Estimates for ideal, clean interfaces

At the ML-r²SCAN+rVV10 level, fluorite-type PtIn2 (111) grown on hexagonal Ta5N6 (0001) shows a W_sep of 2.24 J/m^2.
According to ML-r²SCAN+rVV10, Hf (0001)/LaOCl (001) (remark: this method failed a lab check: a work of adhesion's change between two substrates) has a W_sep of 0.8 J/m^2.
According to ML-r²SCAN+rVV10, TiSi2 (010) [Fddd] grown on rhombohedral In6WO12 (0001) (remark: this method failed a lab check: work of separation) has a W_sep of 1.51 J/m^2.
According to ML-r²SCAN+rVV10, I4/mmm TaNi2(112) on P6/mmm HfB2(10-11) has a W_sep of 4.67 J/m^2.
At the ML-r²SCAN+rVV10 level, TiN (001)/CaTiO3 (001) (remark: this method failed a lab check: a work of adhesion's change between two substrates) shows a W_sep of 1.35 J/m^2.
According to ML-r²SCAN+rVV10, tetragonal CuMnAs (001) grown on hexagonal Ho (10-10) has a W_sep of 3.13 J/m^2.
At the ML-r²SCAN+rVV10 level, orthorhombic Co2Si (001) grown on trigonal SnSe2 (0001) (remark: this method failed a lab check: work of separation) shows a W_sep of 2.07 J/m^2.
According to ML-r²SCAN+rVV10, orthorhombic Cu2SnTe3 (101) grown on rhombohedral YI3 (0001) (remark: this method failed a lab check: work of separation) has a W_sep of 0.21 J/m^2.
At the ML-r²SCAN+rVV10 level, CsCl-type HoHg (100) grown on monoclinic ZnSiO3 (110) (remark: this method failed a lab check: work of separation) shows a W_sep of 2.59 J/m^2.
At the ML-r²SCAN+rVV10 level, P63/m Nb3S4(10-10) on Fm-3m CoSi2(111) shows a W_sep of 1.91 J/m^2.
At the ML-r²SCAN+rVV10 level, monoclinic Ni5Ge3 (100) grown on fcc Au (110) shows a W_sep of 2.65 J/m^2.
According to ML-r²SCAN+rVV10, hexagonal Ti5Si3 (10-10) grown on cubic ThN (100) has a W_sep of 2.85 J/m^2.
At the ML-r²SCAN+rVV10 level, rock-salt NdTe (100) grown on rhombohedral Bi2Te2Se (0001) (remark: this method failed a lab check: work of separation) shows a W_sep of 0.5 J/m^2.
According to ML-r²SCAN+rVV10, D0a TaNi3 (010) grown on bcc Ta (110) has a W_sep of 5.38 J/m^2.
According to ML-r²SCAN+rVV10, Fm-3m Pd(100) on C2/c Y2GeO5(20-1) (remark: this method failed a lab check: work of separation) has a W_sep of 1.25 J/m^2.
According to ML-r²SCAN+rVV10, Ag (111)/V-terminated V3Si (001) (remark: this method has passed no lab check, and failed one on pairs that react) has a W_sep of 2.3 J/m^2.
At the ML-r²SCAN+rVV10 level, orthorhombic BaMgF4 (010) grown on tetragonal Ba2ZnN2 (001) shows a W_sep of 0.65 J/m^2.
At the ML-r²SCAN+rVV10 level, Cmcm YGe(010) on Pnma NiGe(101) shows a W_sep of 2.64 J/m^2.
According to ML-r²SCAN+rVV10, hexagonal La (0001) grown on rhombohedral Th3N4 (0001) (remark: this method failed a lab check: work of separation) has a W_sep of 1.98 J/m^2.
According to ML-r²SCAN+rVV10, tetragonal Nb5Se4 (110) grown on SiO2 (001) [I-42d] (remark: this method failed a lab check: work of separation) has a W_sep of 1.26 J/m^2.
According to ML-r²SCAN+rVV10, fcc Ni (111) grown on cubic SnTe (100) (remark: this method failed a lab check: work of separation) has a W_sep of 2.08 J/m^2.
According to ML-r²SCAN+rVV10, cubic HfRu (100) grown on cubic V3Sb (100) has a W_sep of 4.51 J/m^2.
According to ML-r²SCAN+rVV10, tetragonal Nb4N5 (100) grown on orthorhombic Cs2Se3 (110) (remark: this method failed a lab check: work of separation) has a W_sep of 1.1 J/m^2.
At the ML-r²SCAN+rVV10 level, trigonal Ag2F (10-10) grown on fcc Pt (110) shows a W_sep of 2.09 J/m^2.